Estimates, from a fitted model

For each compound: ML-estimated elastic constant C11 [gigapascals]; ML-estimated enthalpy of formation ΔH_f [eV/atom]; ML-estimated bulk modulus K [GPa]
Rb₃Sc₂Cl₉, 38 -2.41 18.7
MgSb, 72 -0.37 42.1
Sm₂HI₇, 30 -1.31 14.8
Ru₃In₇, 180 -0.16 108
RbZrSiAg₅S₇, 61 -0.77 40.6
Cs₂VF₇, 22 -3.02 14.1
V₀.₇₇Mn₀.₂₃, 250 -0.13 170
Mn(WSe₄)₂, 56 -0.38 24.7
ZrV, 130 -0.05 109
MgCBr4Cl2, 18 -0.82 10.5
Ru0.05Mo0.95, 440 0.01 267
CsSm2Br7, 34 -2.23 15.8
YNi₃Si₉, 230 -0.41 136
YbAsS₄, 66 -0.92 33.7
AsCl₅, 13 -0.59 7.6
ordered NaBr₀.₂₅Cl₀.₇₅, 47 -2.06 24.2